Machine-learning estimates for materials that may not exist (not calculations)

Sc4Rh7Ag6 (Im-3m, no. 229)
functional: ML-r2SCAN
ΘD from the first moment of the phonon DOS: 270 K

ThTlCdI9 (R3, no. 146)
functional: ML-r2SCAN+rVV10
ΘD from the first moment of the phonon DOS: 136 K

NaBeAsO4 (Cmcm, no. 63)
functional: ML-r2SCAN
ΘD from the first moment of the phonon DOS: 850 K

SrY2Te4 (Cmcm, no. 63)
functional: ML-r2SCAN+rVV10
ΘD from the first moment of the phonon DOS: 198 K

CsRb7U4F24 (Fm-3m, no. 225)
functional: ML-r2SCAN+rVV10
ΘD from the first moment of the phonon DOS: 369 K

CdZn3S4 (Pm, no. 6)
functional: ML-r2SCAN
ΘD from the first moment of the phonon DOS: 386 K

TlCu2(BO3)F2 (R32, no. 155)
functional: ML-r2SCAN
ΘD from the first moment of the phonon DOS: 721 K

Mg3B3N5 (Ia-3, no. 206)
functional: ML-r2SCAN
ΘD from the first moment of the phonon DOS: 1119 K

Al4Zn3Si3As9P (P2_1, no. 4)
functional: ML-r2SCAN
ΘD from the first moment of the phonon DOS: 442 K

Ag2SeTeO6 (P-1)
functional: ML-r2SCAN
ΘD from the first moment of the phonon DOS: 585 K

Ca3Y2Sb4 (Pc, no. 7)
functional: ML-r2SCAN
ΘD from the first moment of the phonon DOS: 243 K

Ba5Gd8Zn4O21 (I4/m, no. 87)
functional: ML-r2SCAN
ΘD from the first moment of the phonon DOS: 502 K